Approximate values from a learned model (not calculations).

When the interface of AlAs0.8125Sb0.1875 with Si0.4375Ge0.5625 on a (110) GaP0.6875Sb0.3125 substrate is calculated with ML-HSE06 + SOC (remark: this method failed a lab check), the valence band step from Si0.4375Ge0.5625 to AlAs0.8125Sb0.1875 is -0.5 eV.
When the interface of Si0.0625Ge0.9375 with Ge0.96875Sn0.03125 on a (110) Si0.125Ge0.875 substrate is calculated with ML-HSE06 + SOC (remark: this method failed a lab check), the valence band step from Ge0.96875Sn0.03125 to Si0.0625Ge0.9375 is -0.1 eV.
We ran ML-HSE06 + SOC on the interface of Hg0.375Zn0.5Cd0.125Te with Hg0.5Mg0.5Te on a (001) In0.875Ga0.125Sb substrate (remark: this method failed a lab check) and found that its valence band step from Hg0.5Mg0.5Te to Hg0.375Zn0.5Cd0.125Te is 0.3 eV.
When GaAs0.4375P0.5625/GaAs0.875Sb0.125 on AlAs0.75P0.25(001) is calculated with ML-HSE06 + SOC (remark: this method failed a lab check), the valence band step from GaAs0.875Sb0.125 to GaAs0.4375P0.5625 is -0.5 eV.
When AlSb/In0.1875Al0.8125P on AlP(001) is calculated with ML-HSE06 + SOC (remark: this method failed a lab check), the valence band step from In0.1875Al0.8125P to AlSb is 1.7 eV.
When the interface of Al0.8125Ga0.1875Sb with In0.1875Ga0.8125Sb on a (001) InP substrate is calculated with ML-HSE06 + SOC (remark: this method failed a lab check), the valence band step from In0.1875Ga0.8125Sb to Al0.8125Ga0.1875Sb is -0.4 eV.
When In0.0625Ga0.9375P/Al0.75Ga0.25As0.8125P0.1875 on In0.25Al0.75As(001) is calculated with ML-HSE06 + SOC (remark: this method failed a lab check), the valence band step from Al0.75Ga0.25As0.8125P0.1875 to In0.0625Ga0.9375P is 0.2 eV.
We ran ML-HSE06 + SOC on the interface of In0.5Ga0.5P with magnesium sulfide on a (110) GaAs substrate (remark: this method failed a lab check) and found that its valence band step from MgS to In0.5Ga0.5P is 2.1 eV.